The numbers that follow are not calculations or measurements: all are machine-learned estimates of what the specified method would give. Some random noise has been added.

We consider the Ag(111)/Hf-ended aluminium diboride-type HfB2(0001) stack with an amount of Cl equivalent to 2/3 ML between the layers (remark: not checked against measurements), for which the ML-r²SCAN relaxed work of adhesion is 0.1 J/m^2.
The Eb (isolated defects minus complex) for neutral pair from neutral constituents obtained with ML-HSE for Fe on Si's site next to Ta on Si's site in diamond cubic Si (Fd-3m) is 2.6 eV.
This section concerns Be at a site normally held by Si at the interface between CoSi and SiGe(110) (remark: an idealized interface), whose interface segregation energy (lowest-energy interface site minus semiconductor bulk site) in ML-r²SCAN is about -1.1 eV.
Here the pair binding energy for neutral pair from neutral constituents (positive if bound) for a Si–Te defect pair (Si_Mo–Te_S) in 2H-MoS2 (#194) is given by ML-HSE as about 0.16 eV.
ML-r²SCAN puts the dopant segregation energy for an extra Zr atom between lattice sites at the a-Ho2Si2O7/Si(100) interface (remark: an idealized interface; a learned potential made the glass) at -6.0 eV.
For a system consisting of Au(001) on SiO2(110) (rutile type) with 0.42 ML of B trapped beneath the film (remark: not checked against measurements), the ML-r²SCAN relaxed film-substrate work of separation is 0.46 J/m^2.
If ML-r2SCAN+rVV10 is used for the interface between Ru(0001) and rock salt-type NbC(001) containing F at an areal density of 10.0 nm^-2 (remark: this method has passed no lab check, and failed one on pairs that react), the resulting relaxed separation energy per unit area is 1.5 J/m^2.
When Ga on Mo's site next to interstitial Ni in 2H-MoS2 (P63/mmc) is treated with ML-HSE, the binding energy (positive if they attract) (between neutral defects) is 1.33 eV.
In this work, the trapping energy (energy released when the neutral cluster binds one more neutral interstitial) for interstitial Nb added to a dopant-vacancy complex of composition Al3V in diamond-cubic germanium (Fd-3m, #227) at the ML-HSE level is about 2.61 eV.
The complex binding energy (isolated defects minus complex) for neutral defects obtained with ML-HSE for the Mg-Na pair (Mg_Si–Na_i) in zinc-blende SiGe (alloy in an ordered configuration) is 1.3 eV.
With the ML-r²SCAN functional, the solute segregation energy (energy with the dopant at its preferred interface site less that with it in the semiconductor) for an interstitial Cl atom sitting between the Sb film and the Si(111) surface (remark: an idealized interface) works out to -4.6 eV.
